Machine-learning estimates, not calculations

ML-HSE06 run on tetragonal SnO [P4/nmm, No. 129], zirconium hopping between interstitial positions, 4+ charge state finished: migration barrier = 1.28 eV
surrogate r²SCAN run on rutile GeO2 [P42/mnm, No. 136], diffusion of the Fe_Ge-v_Ge complex, neutral charge state finished: migration barrier = 2.98 eV